Surrogate-model predictions

Crystal & Functional & Remark & Work of separation [J/m2] \\
\hline
Pm-3m RuAl(111) on R3m Sb2TeSe2(0001) & estimated r2SCAN+rVV10 & this method failed a lab check: work of separation & 2.52 \\